Estimates, from a fitted model

Columns: ML-estimated enthalpy of formation ΔH_f [eV/atom]; ML-estimated thermal conductivity k [W/(cm K)]; ML-estimated bulk modulus [GPa]; ML-estimated volume per atom [Å³/atom]; ML-estimated melting point [K]
intermetallic ZnGa: -0.06 0.74 68 16.9 417
strontium praseodymium indium oxide Sr2PrIn5O11: -2.4 0.0186 147 13.5 1975
LaP4: -0.79 0.0290 52 22 1379
cobalt tin telluride Co2SnTe (Fm-3m): -0.13 0.134 118 16.6 1286
intermetallic HoAg4Rh8: -0.06 0.281 177 15.5 1599
Ce3SbS3F6: -3.2 0.0128 72 17.5 1472
cesium tungsten oxide Cs2WO4: -2.4 0.0113 22.3 23 1103
potassium molybdenum nitride K3MoN3: -0.48 0.0266 37.0 20 1005
SiAg2: 0.08 0.352 101 16.7 993
HfC0.35N0.65: -1.7 0.62 270 11.9 3680
intermetallic ZrBi3: -0.35 0.096 57 28 1059
K3Er2I9: -1.6 0.0053 12.5 42 896
GdAgF4: -3.3 0.0140 83 14.3 1138
silver rhenium oxide Ag3ReO5: -0.9 0.0098 56 14.6 826
cobalt copper phosphide Co2CuP: -0.35 0.121 185 11.2 1317